Surrogate-model predictions

a film of Pd(100) [Fm-3m] on KMgH$_3$(110) [Pm-3m] was studied in surrogate r2SCAN+rVV10 (remark: this method failed a lab check: work of separation), where its work per unit area to separate the interface into two free surfaces equals 2.32 J/m2.

Within surrogate r2SCAN+rVV10, a film of ZrTe$_2$(0001) [P-3m1] on YGe(001) [Cmcm] is found to have a work per unit area to separate the interface into two free surfaces of 0.86 J/m2.

Within surrogate r2SCAN+rVV10, a film of CoPt(101) [P4/mmm] on In$_6$WO$_{12}$(0001) [R-3] (remark: this method failed a lab check: work of separation) is found to have a work per unit area to separate the interface into two free surfaces of 1.22 J/m2.

a film of PrPt$_2$(110) [Fd-3m] on V$_3$B$_2$(100) [P4/mbm] was studied in surrogate r2SCAN+rVV10, where its work per unit area to separate the interface into two free surfaces equals 4.15 J/m2.

Within surrogate r2SCAN+rVV10, a film of Pd$_4$S(100) [P-42$_1$c] on CuGaS$_2$(110) [I-42d] (remark: this method failed a lab check: work of separation) is found to have a work per unit area to separate the interface into two free surfaces of 1.78 J/m2.

a film of CdCl$_2$(0001) [R-3m] on TiS$_3$(101) [P2$_1$/m] was studied in surrogate r2SCAN+rVV10, where its work per unit area to separate the interface into two free surfaces equals 0.16 J/m2.

a film of NbAu$_2$(11-20) [P6/mmm] on ThIr$_5$(10-10) [P6/mmm] was studied in surrogate r2SCAN+rVV10, where its work per unit area to separate the interface into two free surfaces equals 4.05 J/m2.

Within surrogate r2SCAN+rVV10, Fm-3m Rh(110) on Pm-3m ScPt(111) is found to have a work per unit area to separate the interface into two free surfaces of 4.34 J/m2.

a film of TaN(10-11) [P-6m2] on TaNi$_3$(010) [Pmmn] was studied in surrogate r2SCAN+rVV10, where its work per unit area to separate the interface into two free surfaces equals 4.7 J/m2.

Within surrogate r2SCAN+rVV10, a film of TaN(10-10) [P-6m2] on Fe$_3$O$_4$(110) [Fd-3m] is found to have a work per unit area to separate the interface into two free surfaces of 1.66 J/m2.

P63/mmc Ho(10-10) on I4/mmm TiAl3(112) was studied in surrogate r2SCAN+rVV10, where its work per unit area to separate the interface into two free surfaces equals 2.61 J/m2.

Within surrogate r2SCAN+rVV10, V(110) on NbC(110) (rock salt structure) (remark: this method has passed no lab check, and failed one on pairs that react) is found to have a reversible work per unit area to separate the interface into two free surfaces of 5.3 J/m2.

Within surrogate r2SCAN+rVV10, a film of TaP(001) [I4$_1$md] on KBr(100) [Fm-3m] (remark: this method failed a lab check: work of separation) is found to have a work per unit area to separate the interface into two free surfaces of 0.67 J/m2.

Within surrogate r2SCAN+rVV10, a film of Mo$_2$N(100) [I4$_1$/amd] on PrOCl(001) [P4/nmm] (remark: this method failed a lab check: work of separation) is found to have a work per unit area to separate the interface into two free surfaces of 0.69 J/m2.

a film of TiAl$_3$(001) [I4/mmm] on LuRh$_2$(100) [Fd-3m] was studied in surrogate r2SCAN+rVV10, where its work per unit area to separate the interface into two free surfaces equals 4.42 J/m2.

Within surrogate r2SCAN+rVV10, Fm-3m Ag(111) on Pm-3n Nb3Ge(110) is found to have a work per unit area to separate the interface into two free surfaces of 2.67 J/m2.

a film of La$_{10}$Si$_8$O$_3$(10-10) [P6/mmm] on SnO$_2$(100) [P4$_2$/mnm] was studied in surrogate r2SCAN+rVV10 (remark: this method failed a lab check: work of separation), where its work per unit area to separate the interface into two free surfaces equals 2.29 J/m2.

Within surrogate r2SCAN+rVV10, Cmce CoGe2(201) on P-3m1 Ta2C(0001) is found to have a work per unit area to separate the interface into two free surfaces of 4.52 J/m2.

Within surrogate r2SCAN+rVV10, a film of AgInS$_2$(110) [I-42d] on Pb$_2$ZrTiO$_6$(100) [I4mm] [perovskite (110)] is found to have a work per unit area to separate the interface into two free surfaces of 0.87 J/m2.

Within surrogate r2SCAN+rVV10, Fd-3m SrPd2(100) on Fm-3m Li2Te(111) (remark: this method failed a lab check: work of separation) is found to have a work per unit area to separate the interface into two free surfaces of 1.03 J/m2.

a film of TiN(100) [Fm-3m] on La$_2$BiO$_2$(101) [I4/mmm] was studied in surrogate r2SCAN+rVV10, where its work per unit area to separate the interface into two free surfaces equals 0.78 J/m2.

Within surrogate r2SCAN+rVV10, P21212 Pd7Se4(010) on Pnma NiGe(011) is found to have a work per unit area to separate the interface into two free surfaces of 2.39 J/m2.

a film of La(0001) [P6$_3$/mmc] on TaGe$_2$(0001) [P6$_2$22] was studied in surrogate r2SCAN+rVV10, where its work per unit area to separate the interface into two free surfaces equals 2.81 J/m2.

Within surrogate r2SCAN+rVV10, a film of ZrGe(001) [Pnma] on GeSe(001) [Pnma] (remark: this method failed a lab check: work of separation) is found to have a work per unit area to separate the interface into two free surfaces of 1 J/m2.